Estimates, from a fitted model

# ML-estimated bandgap [electronvolts]; ML-estimated bulk modulus [GPa]; ML-estimated room-temperature thermal conductivity [W/mK]; ML-estimated Debye temperature [K]; ML-estimated formation enthalpy [eV/atom]
La3Ag0.369Cu0.451SnS7: 2.2, 59, 0.89, 270, -1.77
BaIn2As4O14: 3.5, 63, 3.42, 360, -1.84
EuMn2P1.8As0.2: 0.57, 64, 3.29, 310, -0.99
Hf2N2O: 2.9, 213, 9.7, 400, -2.47
S0.99P0.01 (C2/c, #15): 2.6, 9.5, 2.28, 180, -0.01
Tb0.9Dy0.1PO4: 8.0, 143, 5.6, 490, -3.41
K2In3Ag3S7: 2.2, 33.5, 0.72, 200, -0.76
Zn2NI0.47Br0.53: 3.0, 70, 2.88, 270, -0.55